Compound & Symmetry & System & Method & Remark & Result \\
\hline
amorphous Fe52P31Co11Si6 & - & - & ML-r²SCAN & a learned potential made the glass & volumetric mass density 6.67 g/cm^3 \\
glassy As–Te–Se (16 at.% As, 19 at.% Te and 65 at.% Se) & - & - & ML-r2SCAN with HSE06's shift & a learned potential made the glass; this method failed a lab check & estimated optical band gap E$_g$ from the Tauc plot 1.13 eV \\
Al(001) on SrO-terminated SrTiO$_3$(001) (cubic perovskite structure) & - & - & ML-r2SCAN+rVV10 with HSE06 band edges & - & Schottky barrier to the conduction band 0.09 eV \\
Sr3W2O9 & P21/m & - & ML-HSE & without LO-TO splitting & top zone-centre optical mode 925 cm-1 \\
glassy Na–Si–As–S (31 at.% Na, 12 at.% Si, 16 at.% As and 41 at.% S) & - & - & ML-r2SCAN+rVV10 & a learned potential made the glass & volumetric mass density 2.95 g/cm^3 \\
Tl$_4$O(CO$_3$) & #8 & - & ML-r²SCAN & - & electron band mass 0.55 mₑ \\
BiSnSe2I & Pnma & - & ML-r2SCAN+rVV10 & - & hole mass 1.07 mₑ \\
Sb$_3$Al$_5$O$_{12}$ & #230 & carbon substituting for aluminum & ML-r2SCAN with HSE06 band edges & further charges may be stable & trap level E$_t$ − E$_v$ (1+/0) 3.04 eV \\
GaMo$_2$W$_{12}$Se$_{12}$S$_{18}$ & #1 & - & ML-HSE & - & estimated band-gap energy 1.02 eV \\
LaZn deposited on Si(110) & - & - & ML-r2SCAN with HSE06 band edges & this method failed a lab check & Schottky barrier to the conduction band 0.44 eV \\
SrZrPt$_3$Rh$_3$ & #8 & - & ML-r²SCAN & - & compression modulus 173 GPa \\
Hg$_3$BeTe$_4$ & #215 & - & ML-r2SCANh & without LO-TO splitting & top zone-centre optical mode 397 cm-1 \\
Ga dissolved in Cu at 500 K & - & - & ML-r²SCAN & - & Gibbs free energy of grain boundary segregation -0.23 eV \\
(001)-oriented V$_3$Ta$_2$C$_4$ surface & #12 & - & ML-r²SCAN & - & surface energy γ 2.48 J/m² \\
Re(0001) on Ca-terminated CaSnO$_3$(010) (orthorhombic perovskite structure) & - & - & ML-r2SCAN+rVV10 with HSE06 band edges & - & Schottky barrier to the conduction band 0.36 eV \\
2L-Ta$_3$SnTe$_6$ & - & - & ML-r2SCAN+rVV10 & this method failed a lab check & W$_{sep}$ 0.373 J/m² \\